Crystal	Symmetry	System	Functional	Result
monoclinic Sr₂PdP₂O₈	C2/m	at a temperature of 300 K	ML-r²SCAN	phonon frequency below which 50% of the heat is carried 53.1 cm^-1
tetragonal PtPd₂Zr₂	I4/mmm	-	ML-r²SCAN	modulus of elasticity in tension 143 GPa
tetragonal Zn₃Pt₄Sr₂Sb	P-4m2	-	ML-r²SCAN	DOS at E_F 0.376 per eV per atom
monoclinic ZnAu₄Cu₅	C2/m	-	ML-r²SCAN	modulus of elasticity in tension 95 GPa
cubic MgTl₆I₂Br₆	Fm-3m	-	ML-r2SCAN+rVV10	band-gap shift per unit pressure -141 meV/GPa
trigonal Cu₂ScCaGe₂	P3m1	-	ML-r²SCAN	solar absorptance of an opaque sample 50.9 %
TaCuAu	P-6m2	-	ML-r²SCAN	high-frequency edge of the phonon DOS 231 cm^-1
MoIr3Ga2	P4/mmm	-	ML-r²SCAN	lowest bare plasma energy over all polarisations 5.38 eV
monoclinic AgMg₂Ba₂	C2/c	-	ML-r²SCAN	lowest Drude plasma frequency 2.03 eV
monoclinic InCuBa₂S₄ (11-2) surface	P2₁/c	from the bulk band edges	ML-r²SCAN	electron affinity (EA) 2.54 eV
hexagonal GaNb₄B₂P	P-6m2	-	ML-r²SCAN	dielectric loss factor ε″ at 633 nm wavelength 19.0
tetragonal Cu₉Tl₂La₂O₈	I4	-	ML-r2SCAN+U	theoretical minimum κ_L 0.627 W/mK